Calculated results with some random noise added

Compound  Symmetry  Case  Method  Remark  Result
m-HfO2  -  C on O's site next to C on O's site  approximate HSE06  C_O–C_O(+6) may not be converged; C_O–C_O(+4) has rearranged away from the named sites; a level of C_O–C_O may be missing  energy of the +6/+4 transition above the valence band top 2.02 eV
rock-salt MgO  -  Ti at a site normally held by Mg and an empty Mg lattice site on neighbouring sites  approximate HSE06  -  ε(+2/+1) above the valence band maximum 0.42 eV
wurtzite GaN  P63mc  Si at a Ga site next to a N_i interstitial  approximate HSE06  -  transition level above valence band (+1/0) 1.91 eV
HfZrO4  Pc  Ta on the Hf sublattice in the first coordination shell of Y substituting for Hf, an ordered alloy  approximate HSE06  -  transition level above valence band (+1/0) -0.01 eV
monoclinic ZrO2  P21/c  C_O-Ti_Zr complex  approximate HSE06  some electrons of C_O–Ti_Zr(-3) may be the host's own  thermodynamic charge transition level (-2/-3) from the valence band 4.95 eV